Estimates only: a machine-learned model predicted what each named method would give, and no value below is a calculation or measurement. Some random noise has been added.

With estimated r²SCAN, the interface segregation energy for a single Au interstitial at the buried interface of a-Si0.6Ca0.4O1.16N0.29-covered SiGe(001) (remark: an idealized interface; a learned potential made the glass) is -1.20 eV.
Based on estimated r²SCAN, the minimum segregation energy (interface minus semiconductor interior, at the most favourable site) for an interface between ScSi (CrB type) and SiGe(110) containing one Te atom in place of a host Si atom (remark: an idealized interface) is estimated at -3.0 eV.
The estimated r²SCAN result for the segregation energy of a single Ti interstitial in the interfacial region of Pb/Si(001) (remark: an idealized interface) is -0.6 eV.
The predicted segregation energy for an interstitial Pt atom located at the Si(001)/Ga (α-gallium) boundary (remark: an idealized interface), using estimated r²SCAN, is -2.06 eV.
Estimated r²SCAN | the Zr_i defect sitting between the Nb3Pt film and the Si(001) surface (remark: an idealized interface) | best-site segregation energy (interface minus semiconductor interior) | -2.74 eV
Q: What is the estimated r²SCAN interface segregation energy (referenced to the dopant inside the semiconductor, negative if the best interface site attracts it) for Mo at an interstitial site at the interface that Si(001) forms with Ta2C (relaxed from COD 8101059) (remark: an idealized interface)? A: -3.3 eV.
